La2AcPuO8 in P2/m | ML-r²SCAN (remark: without LO-TO splitting) | highest-frequency Γ mode without LO–TO splitting: 697 1/cm
Ca<sub>3</sub>N<sub>2</sub> (tricalcium dinitride) in P-3m1 | ML-r2SCAN and r2SCAN+rVV10 | ion-clamped dielectric constant: 5.6
monolayer BiOCl on TaC(100) | ML-r2SCAN+rVV10 with HSE06 band edges (remark: this method failed a lab check) | n-type Schottky barrier height: -0.5 eV
amorphous Si94Al6 oxynitride with 62% N | ML-r2SCAN+rVV10 (remark: a learned potential made the glass) | Young's modulus E: 193 GPa
Al2SbP in I-42d | ML-r²SCAN | hole eff. mass: 0.5 m0
cubic TiW(110) [bcc (110)]/rhombohedral Sr<sub>2</sub>NBr(0001) interface | ML-r2SCAN+rVV10 (remark: this method failed a lab check) | work per unit area to separate the interface into two free surfaces: 0.8 J m⁻²
RbCo3S5 in P21212, (221) surface | ML-r²SCAN | r²SCAN adsorption energy of H: -0.5 eV
a-(SnO<sub>2</sub>)<sub>0.52</sub>(GeO<sub>2</sub>)<sub>0.35</sub>(WO<sub>3</sub>)<sub>0.13</sub> | ML-r²SCAN (remark: a learned potential made the glass) | dielectric constant κ (static): 11
CdSiF6 in Fm-3m | ML-HSE06 with spin-orbit coupling where it matters, over all directions | effective mass of electrons: 0.6 m0
MgS0.9375Te0.0625/InAs on GaAs(001) | ML-HSE06 + spin-orbit coupling (remark: this method failed a lab check) | valence band offset (MgS<sub>0.9375</sub>Te<sub>0.0625</sub> relative to InAs): -2.0 eV
MgPtSi in Pnma, (101) facet | ML-r²SCAN | specific surface energy: 1.1 J m⁻²
U3WB7 in Cmcm | ML-r²SCAN | bulk modulus: 203 GPa